Q: What does ML-r2SCAN give for BRhTeO$_{6}$ (#149)?
A: The zero point energy is 93 meV/atom.

Q: What does ML-r2SCAN give for AgF$_{2}$ (#166)?
A: The elastic constant (C13) is 49 GPa.

Task: estimate the ML-r2SCAN+SOC result for K$_{2}$NbHCl$_{6}$ (#1).
Answer: conduction spin splitting coefficient α 0.0529 eV Å

Task: estimate the ML-r2SCAN result for RhRuCGe (#216).
Answer: reflectance (633 nm) 51.1 %

Task: estimate the ML-r2SCAN result for CdLa3C4 (Pm-3m).
Answer: volume 18.7 Å³/atom

Q: What does ML-r2SCAN give for Na3BeLaSi2O8 (P21212) (at 300 K)?
A: The four phonon percent of heat carrying phonons scattering is 15.7.

Task: estimate the ML-r2SCAN result for SrPaNb2Fe5 (F222).
Answer: size of the spin polarisation at Fermi level 3.0 %

Task: estimate the ML-r2SCAN+U result for the (1 1 $\bar{2}$) surface plane of CoNiO$_{2}$ (#12).
Answer: tensile surface stress averaged over directions 2.86 N/m

Q: What does ML-r2SCAN+SOC give for K9Ti4Tl3O14 (C2)?
A: The r2SCAN gap with the coupling is 3.31 eV.

Q: What does ML-r2SCAN give for Ca$_{6}$Sn$_{2}$Fe (#225)?
A: The Debye temperature is 293 K.

Task: estimate the ML-r2SCAN+U result for Sc4CrO12 (P1).
Answer: log moment slope with log volume 0.35

Q: What does ML-r2SCAN give for Ti$_{4}$Nb$_{4}$Fe$_{3}$ (#12)?
A: The permittivity at 633 nm (ε2) is 29.1.